Estimated by a model fitted to DFT

According to surrogate r²SCAN+rVV10, a film of CuPd(110) on sodium oxide (111) (remark: this method failed a lab check: a work of adhesion's change between two substrates) has an interfacial work of separation of 0.7 J/m^2.
According to surrogate r²SCAN+rVV10, indium(110)/cadmium(10-11) has an interfacial work of separation of 1.1 J/m^2.
At the surrogate r²SCAN+rVV10 level, Pnnm PtGe2(110) on Cmcm YGe3(001) shows an interfacial work of separation of 1.6 J/m^2.
According to surrogate r²SCAN+rVV10, zinc(0001)/lead selenide (110) (remark: this method failed a lab check: work of separation) has an interfacial work of separation of 0.7 J/m^2.
At the surrogate r²SCAN+rVV10 level, diiron boride (101)/molybdenum digermanide (001) shows an interfacial work of separation of 3.4 J/m^2.
At the surrogate r²SCAN+rVV10 level, bcc tungsten(110)/divanadium carbide (111) shows an interfacial work of separation of 4.9 J/m^2.
At the surrogate r²SCAN+rVV10 level, I41/a BaAu2O4(101) on C2/m MgV2O6(001) shows an interfacial work of separation of 1.3 J/m^2.
At the surrogate r²SCAN+rVV10 level, Pm-3m CoAl(110) on P6/mmm LaCu2(10-11) shows an interfacial work of separation of 2.8 J/m^2.
According to surrogate r²SCAN+rVV10, zirconium carbide (100)/argon(100) (remark: this method failed a lab check: work of separation) has an interfacial work of separation of 0.2 J/m^2.
According to surrogate r²SCAN+rVV10, F-43m CuBr(111)A on Pmn21 Ag3AsS4(010) has an interfacial work of separation of 0.6 J/m^2.
According to surrogate r²SCAN+rVV10, P-62m Pd2Si(11-21) on P63/mmc Hf(0001) has an interfacial work of separation of 4 J/m^2.
According to surrogate r²SCAN+rVV10, nickel arsenide (10-10)/zinc rhodium oxide (110) (remark: this method failed a lab check: work of separation) has an interfacial work of separation of 2.2 J/m^2.